Estimates for ideal, clean interfaces

Compound  Functional  Remark  Interface separation energy [J/m²]
NdMg2 (111) on top of niobium diboride (0001)  ML-r2SCAN+rVV10  -  3.73
P63/mmc Hf2S(10-12) on P-3m1 CaZn2As2(10-11)  ML-r2SCAN+rVV10  this method failed a lab check: work of separation  1.95
F-43m BeTe(110) on P31c Si3N4(10-10)  ML-r2SCAN+rVV10  -  1.91
copper (111) on top of ruthenium diboride (001)  ML-r2SCAN+rVV10  -  3.33
copper germanium telluride (010) on top of dysprosium chloride (021)  ML-r2SCAN+rVV10  this method failed a lab check: work of separation  0.14
HgCdO2 (11-1) on top of bismuth dioxide (11-1)  ML-r2SCAN+rVV10  -  0.74
P42/n Zr3Ge(100) on Fd-3m YPt2(100)  ML-r2SCAN+rVV10  -  3.66
cobalt distannide (110) on top of tantalum nitride (10-10) [P-62m]  ML-r2SCAN+rVV10  -  2.4